Estimates for ideal, clean interfaces

{"formula": "Pm-3m SrTl(100)/Pm-3m ScAl3(100) interface", "xc": "ML-r2SCAN+rVV10", "work of separation [J/m2]": 2}
{"formula": "I-43d Y2C3(110) on I-42m V3S(110)", "xc": "ML-r2SCAN+rVV10", "work of separation [J/m2]": 2.6}
{"formula": "Pmmn RuB2(001)/I41/amd ZrSiO4(110) interface", "xc": "ML-r2SCAN+rVV10", "remark": "this method failed a lab check: work of separation", "work of separation [J/m2]": 1.4}
{"formula": "Immm Ti3B4(001)/Fd-3m LaMg2(110) interface", "xc": "ML-r2SCAN+rVV10", "work of separation [J/m2]": 2.2}
{"formula": "I4/mcm V5Si3(100)/Fm-3m ErAs(100) interface", "xc": "ML-r2SCAN+rVV10", "work of separation [J/m2]": 2.4}
{"formula": "P63/mmc Zn(0001) on P6/mmm AlB2(0001)", "xc": "ML-r2SCAN+rVV10", "work of separation [J/m2]": 1.4}
{"formula": "Pnnm RuSb2(010)/F-43m GaSb(100) interface", "xc": "ML-r2SCAN+rVV10", "work of separation [J/m2]": 1.2}
{"formula": "Fm-3m YB12(111)/I4/mmm Pa(101) interface", "xc": "ML-r2SCAN+rVV10", "work of separation [J/m2]": 5.3}
{"formula": "Fd-3m ZrMo2(110)/Fd-3m YRh2(110) interface", "xc": "ML-r2SCAN+rVV10", "work of separation [J/m2]": 5.4}
{"formula": "NiAl(110) on KCl(110) (rock salt structure)", "xc": "ML-r2SCAN+rVV10", "remark": "this method failed a lab check: a work of adhesion's change between two substrates", "work of separation [J/m2]": 0.4}
{"formula": "Fm-3m Li3Sb(100) on F-43m InSb(100)", "xc": "ML-r2SCAN+rVV10", "work of separation [J/m2]": 1.5}
{"formula": "I4/mmm SrGa4(103)/Cmcm FeAl6(100) interface", "xc": "ML-r2SCAN+rVV10", "work of separation [J/m2]": 1.5}